A machine-learned model estimated all of the following values to approximate the stated functional; they are not calculations or measurements. Some random noise has been added.

As for the Na(110)/Si-ended CoSi(111) (FeSi structure) stack with an amount of H equivalent to 1.40 ML between the layers (remark: this method has passed no lab check, and failed one on pairs that react), the work of separation after relaxation with ML-r2SCAN+rVV10 comes out at 1.4 J/m2.
With exchange and correlation described by ML-r2SCAN, the segregation energy (negative when the best interface site is more stable than a site inside the semiconductor) for one P atom in place of a host Si atom in the interfacial region of SrGe/Si(110) (remark: an idealized interface) is about -1.5 eV.
Here the pair stabilization energy (energy saved by combining two neutral defects into a neutral complex) for substitutional C on the Si site and Zr on the Ge sublattice in adjacent positions in the SiGe, ordered as zinc blende (the real alloy is random) lattice is given by ML-HSE06 as 1.55 eV.
Question: For the 1NN complex of H at a site normally held by Sb with Mo substituting for Ga in GaSb (remark: all defects neutral), what is the pair binding energy in ML-HSE06? Answer: about 1.38 eV.
ML-r2SCAN interface segregation energy (lowest-energy interface site minus semiconductor bulk site) for the YGe/SiGe(001) heterointerface hosting S on the Si sublattice (remark: an idealized interface): -2.8 eV.
Density functional theory with ML-HSE06 puts the pair binding energy (neutral charge states, negative if unbound) for a single Ru interstitial paired with substitutional Se on the S site at nearest-neighbour distance in MoS2 (P63/mmc) at 0.43 eV.
The ML-HSE06 prediction for the pair binding energy (energy of the isolated neutral defects minus that of the neutral pair) of a pair of adjacent defects in In2O3 (Ia-3) comprising one Bi atom in place of a host In atom and one Br atom in place of a host O atom is about -0.1 eV.
ML-r2SCAN+rVV10 puts the relaxed work of separation (impurity left on the energetically preferred surface) for Sb(0001) bonded to S-ended Ti2SC(0001) (211 MAX structure) with 3.8 atoms of Cl per square nanometre in between (remark: this method has passed no lab check, and failed one on pairs that react) at 0.32 J/m2.
According to ML-HSE06, the binding energy of the added interstitial for the complex formed when an interstitial B atom joins the Sb2V cluster in silicon (remark: all defects neutral) equals about 6.0 eV.
The ML-r2SCAN+rVV10 functional places the film-substrate work of separation (including relaxation, with the impurity remaining on the surface where it is more stable) for Mo(110) on tetragonal zirconia-type ZrO2(001) with 0.31 ML of C trapped beneath the film (remark: this method failed a lab check: a work of adhesion's change between two substrates) at 1.67 J/m2.
ML-HSE06 | one N atom in an interstitial position added to the vacancy-centred Sb3V cluster in germanium | attachment energy (one extra neutral interstitial joining a neutral cluster, positive if bound) | about 1.86 eV
In this work, the film-substrate work of separation (including relaxation, with the impurity remaining on the surface where it is more stable) for an overlayer of Ir(111) on ZnGa2O4(001) (spinel structure) with 10.9 atoms/nm² of Si at the buried interface (remark: this method failed a lab check: a work of adhesion's change between two substrates) at the ML-r2SCAN+rVV10 level is 1.2 J/m².
Question: For the 1NN complex of Ag occupying one Si site with substitutional Ge on the Si site in silicon, what is the pair stabilization energy (energy saved by combining two neutral defects into a neutral complex) in ML-HSE06? Answer: about 0.2 eV.
ML-r2SCAN puts the dopant segregation energy for the ZrVSi/Si(001) interface with an interstitial N atom (remark: an idealized interface) at -2.07 eV.
The ML-HSE06 data give the binding energy (neutral pair relative to its separate neutral parts, positive if bound) for the Zr interstitial and substitutional Sn in adjacent positions in the silicon lattice as 0.7 eV.
In the case of an extra Nb atom between lattice sites paired with an extra Hf atom between lattice sites at nearest-neighbour distance in α-Al2O3, the binding energy (neutral pair relative to its separate neutral parts, positive if bound) from ML-HSE06 is about 2.25 eV.
ML-r2SCAN | interstitial Mo at the plane of contact between TiSi2 and SiGe(110) (remark: an idealized interface) | segregation energy per atom (most stable interface position minus a position inside the semiconductor) | -2.2 eV
